# Values estimated by a neural network for real and hypothetical materials (not simulated directly)

crystal & method & remark & effective work function [eV] \\
\hline
HfO$_2$ with a largely disordered TcZr metal gate, interfacial oxygen 7 nm⁻² & ML-DFT-r2SCAN & a learned potential made the glass; this method failed a lab check & 3.8 \\
HfO$_2$ with a crystalline NbZrC$_2$ metal gate, interfacial oxygen 7 nm⁻² & ML-DFT-r2SCAN & a learned potential made the glass; this method failed a lab check & 3.8 \\
MgIr on amorphous HfO2 & ML-DFT-r2SCAN & a learned potential made the glass; this method failed a lab check & 3.5 \\
HfO$_2$ with a Nb$_3$Ti metal gate & ML-DFT-r2SCAN & a learned potential made the glass; this method failed a lab check & 3.7 \\
Al$_2$O$_3$ with a NiZn metal gate & ML-DFT-r2SCAN & a learned potential made the glass; this method failed a lab check & 3.8 \\
Al$_2$O$_3$ with a crystalline Tc$_3$Ta metal gate & ML-DFT-r2SCAN & a learned potential made the glass; this method failed a lab check & 4.4 \\
BaTa on amorphous HfO2 & ML-DFT-r2SCAN & a learned potential made the glass; this method failed a lab check & 3.3 \\
HfO$_2$ with a TiBa metal gate & ML-DFT-r2SCAN & a learned potential made the glass; this method failed a lab check & 3.3 \\
SiO$_2$ with a crystalline TaTiN$_2$ metal gate & ML-DFT-r2SCAN & a learned potential made the glass; this method failed a lab check & 4.8 \\
Al$_2$O$_3$ with a Zr$_3$Cu metal gate, interfacial oxygen 7 nm⁻² & ML-DFT-r2SCAN & a learned potential made the glass; this method failed a lab check & 3.6 \\
Al$_2$O$_3$ with an AlTa metal gate & ML-DFT-r2SCAN & a learned potential made the glass; this method failed a lab check & 3.8 \\
SiO$_2$ with a Pd$_3$Ti metal gate & ML-DFT-r2SCAN & a learned potential made the glass; this method failed a lab check & 4.3 \\
SiO$_2$ with a Ru$_3$Bi metal gate & ML-DFT-r2SCAN & a learned potential made the glass; this method failed a lab check & 4.1 \\
Al$_2$O$_3$ with a largely disordered NiTa metal gate, interfacial oxygen 2 nm⁻² & ML-DFT-r2SCAN & a learned potential made the glass; this method failed a lab check & 4.1 \\
Al$_2$O$_3$ with a crystalline V$_3$ZrN$_4$ metal gate, interfacial oxygen 7 nm⁻² & ML-DFT-r2SCAN & a learned potential made the glass; this method failed a lab check & 5.5 \\
Hf3Tl on amorphous Al2O3 & ML-DFT-r2SCAN & a learned potential made the glass; this method failed a lab check & 3.8 \\
HfSiO$_4$ with a crystalline Ti$_3$Os metal gate, interfacial oxygen 4.5 nm⁻² & ML-DFT-r2SCAN & a learned potential made the glass; this method failed a lab check & 4.1 \\
HfO$_2$ with an AlCa metal gate, interfacial oxygen 7 nm⁻² & ML-DFT-r2SCAN & a learned potential made the glass; this method failed a lab check & 3.3 \\
Al$_2$O$_3$ with a crystalline MoC metal gate, interfacial oxygen 7 nm⁻² & ML-DFT-r2SCAN & a learned potential made the glass; this method failed a lab check & 5.0 \\
Al$_2$O$_3$ with a crystalline Ta$_3$OsN$_4$ metal gate & ML-DFT-r2SCAN & a learned potential made the glass; this method failed a lab check & 5.0 \\
Al$_2$O$_3$ with a Mn$_3$Ta metal gate, interfacial oxygen 4.5 nm⁻² & ML-DFT-r2SCAN & a learned potential made the glass; this method failed a lab check & 4.4 \\
AgSb on amorphous ZrO2 & ML-DFT-r2SCAN & a learned potential made the glass; this method failed a lab check & 4.4 \\
HfO$_2$ with a MgBi metal gate & ML-DFT-r2SCAN & a learned potential made the glass; this method failed a lab check & 3.4 \\
Al$_2$O$_3$ with a Ti$_3$Pd metal gate, interfacial oxygen 2 nm⁻² & ML-DFT-r2SCAN & a learned potential made the glass; this method failed a lab check & 3.8 \\